Properties predicted by machine learning for known or invented materials (not simulated directly):

Crystal	Space group	Theory	Result
CdAlPS	Pmm2	ML-r²SCAN+rVV10	heat of formation -0.7 eV atom⁻¹
Ca2CIrO6	P2_1/c, #14	ML-r²SCAN	rigidity modulus 56 GPa